Estimated by a model fitted to DFT

Formula, Space group, System, Functional, Remark, Result
c-Si, -, complex of phosphorus in place of one silicon atom and a Li_i interstitial, estimated HSE06, shallow levels aren't counted, E(+2/0) − E_VBM 0.87 eV
wurtzite AlN, -, 1NN complex of the Hf-on-Al substitution with the As-on-Al substitution, estimated HSE06, shallow levels aren't counted, ε(-2/-3) − E_V 5.45 eV
β-Si3N4, -, one Sn atom in place of a host Si atom and the Si-on-N substitution on neighbouring sites, ML-estimated HSE06, shallow levels aren't counted, (-1/-3) level measured from the valence band maximum 4.99 eV
monoclinic ZrO2, P21/c, one Nb atom in place of a host Zr atom directly beside the Nb_Zr substitutional defect, estimated HSE06, shallow levels aren't counted, ε(+1/0) above the valence band maximum 3.78 eV
"Hf0.5Zr0.5O2 in hafnia's polar orthorhombic form, with Hf and Zr in alternate (001) planes", -, vacancy left by a missing Hf atom paired with Mg substituting for Zr at nearest-neighbour distance, ML-estimated HSE06, shallow levels aren't counted, transition level above valence band (-2/-3) 2.04 eV
alpha-quartz SiO2, -, V_O-Fe_i complex, ML-estimated HSE06, shallow levels aren't counted, E(0/-1) − E_VBM 7.12 eV
C, Fd-3m, magnesium at a carbon site paired with substitutional zirconium on the carbon sublattice, ML-predicted HSE06, shallow levels aren't counted, transition level above valence band (+1/0) 0.96 eV
diamond-cubic Ge, -, nearest-neighbour pair of Be at a site normally held by Ge and one Au atom in place of a host Ge atom, ML-predicted HSE06, shallow levels aren't counted, -1/-2 thermodynamic level (from VBM) 0.31 eV
monoclinic HfO2, -, P at a site normally held by O adjacent to a vacancy left by a missing Hf atom, estimated HSE06, shallow levels aren't counted, transition level above valence band (-3/-5) 3.95 eV
β-Ga2O3, -, N_O-Ni_i pair, ML-estimated HSE06, shallow levels aren't counted, position of the +2/+1 level above the VBM 1.36 eV
sapphire (Al2O3), -, Cl interstitial with Ge on the Al sublattice as its nearest neighbour, surrogate HSE06, shallow levels aren't counted, thermodynamic charge transition level (+2/+1) from the valence band 2.76 eV
zinc-blende GaAs, -, interstitial K next to interstitial Li, estimated HSE06, shallow levels aren't counted, (+2/0) level measured from the valence band maximum 1.26 eV
"crystalline InGaZnO4, with Ga and Zn ordered in rows", -, complex of Be substituting for Zn and the Ag_Ga substitutional defect at nearest-neighbour separation, ML-predicted HSE06, shallow levels aren't counted, transition level for -1/-2 relative to the VBM 1.61 eV
wurtzite GaN, -, nearest-neighbour configuration of La at a site normally held by Ga and one Li atom in place of a host Ga atom, ML-estimated HSE06, shallow levels aren't counted, ε(-1/-2) above the valence band maximum 1.52 eV
"hafnon, HfSiO4", -, La_Hf-Sb_Si pair, ML-HSE06, shallow levels aren't counted, 0/-2 ionization level above the VBM 4.96 eV
4H-SiC, -, O on C's site next to interstitial K, ML-HSE06, shallow levels aren't counted, (+3/+2) level measured from the valence band maximum 1.15 eV
rutile TiO2, -, Hf on Ti's site next to Nb on Ti's site, ML-HSE06, shallow levels aren't counted, thermodynamic charge transition level (+1/0) from the valence band 3.15 eV
cubic BN, -, Si_B-C_i pair, ML-predicted HSE06, shallow levels aren't counted, transition level for +3/+2 relative to the VBM 0.16 eV
argutite (GeO2), -, N_i defect and Na at an interstitial site on neighbouring sites, ML-HSE06, shallow levels aren't counted, transition level above valence band (+2/+1) 1.49 eV
zincite (ZnO), -, Ta atom occupying a Zn site beside Be replacing a Zn atom, ML-predicted HSE06, shallow levels aren't counted, +3/+2 ionization level above the VBM 1.77 eV
cubic Sc2O3, Ia-3, Cl on the O sublattice with Zr at a site normally held by Sc as its nearest neighbour, surrogate HSE06, shallow levels aren't counted, 0/-1 charge-state transition energy above the VBM 5.34 eV
A-La2O3, -, interstitial Na next to an O interstitial, estimated HSE06, shallow levels aren't counted, (+1/-1) level measured from the valence band maximum 2 eV
Si2N2O, Cmc21, one Co atom in an interstitial position with a single Al atom replacing Si as its nearest neighbour, surrogate HSE06, shallow levels aren't counted, position of the 0/-1 level above the VBM 5.64 eV
ZrSiO4, I41/amd, Mg_Si substitutional defect in the first coordination shell of Zr at a site normally held by O, surrogate HSE06, shallow levels aren't counted, transition level above valence band (-1/-2) 5.07 eV
MgO, Fm-3m, Mn_Mg-Ti_Mg complex, ML-estimated HSE06, shallow levels aren't counted, +4/+3 level relative to the VBM 0.64 eV
cubic Y2O3, Ia-3, nearest-neighbour pair of Sc on the Y sublattice and C at a site normally held by Y, surrogate HSE06, shallow levels aren't counted, ε(-3/-4) referenced to the valence band edge 5.31 eV
tetragonal SrTiO3, -, complex of substitutional Zn on the Ti sublattice and the Ti vacancy, surrogate HSE06, shallow levels aren't counted, E(-2/-6) − E_VBM 1.4 eV
fluorite CeO2, -, C_O-N_O complex, ML-estimated HSE06, shallow levels aren't counted, +1/-1 level relative to the VBM 2.85 eV